Approximate values from a learned model for possibly hypothetical materials (not calculations).

ML-DFT-r2SCAN run on orthorhombic GaLi3K2S4 [Ibam, No. 72] finished: electron effective mass = 0.5 electron masses
ML-r2SCAN+rVV10 run on tetragonal AlSb (aluminium antimonide) [P4_2/mnm, No. 136] finished: electron effective mass = 0.3 electron masses
ML-r2SCAN+U run on cubic VMg3K4F12 [Im-3m, No. 229] finished: electron effective mass = 0.5 electron masses
ML-r2SCAN+U run on monoclinic Bi4Ta4U6Sr6O35 [Cm, No. 8] finished: electron effective mass = 6 electron masses
ML-DFT-r2SCAN run on RbVO(SO4)2 [P212121] finished: electron effective mass = 4 electron masses
ML-r2SCAN+rVV10 run on trigonal La2GeBr2 [P-3m1, No. 164] finished: electron effective mass = 0.4 electron masses
ML-r2SCAN+rVV10 run on triclinic AgKI6 [P-1, No. 2] finished: electron effective mass = 0.7 electron masses
ML-r2SCAN+rVV10 run on Cs4K2BiP [P3m1] finished: electron effective mass = 0.20 electron masses
ML-DFT-r2SCAN run on orthorhombic HCN (formonitrile) [Pnma, No. 62] finished: electron effective mass = 1.6 electron masses
ML-r2SCAN+U run on tetragonal W8CuCa7O32 [P-4, No. 81] finished: electron effective mass = 15 electron masses
ML-DFT-r2SCAN run on YInS3 [C2/m] finished: electron effective mass = 0.6 electron masses
ML-r2SCAN+rVV10 run on monoclinic Ca6SrBaSe8 [Pm, No. 6] finished: electron effective mass = 0.5 electron masses
ML-r2SCAN+rVV10 run on CsRbAgAs [Cmcm] finished: electron effective mass = 0.4 electron masses
ML-r2SCAN+rVV10 run on trigonal ordered Zr0.5Ti0.5I3 [P31m, No. 157] finished: electron effective mass = 3 electron masses
ML-r2SCAN+rVV10 run on I12H12BiCl3Sb2 [P4/mmm] finished: electron effective mass = 0.5 electron masses
ML-r2SCAN+rVV10 run on cubic Sn3Ge20 [Pm-3n, No. 223] finished: electron effective mass = 0.15 electron masses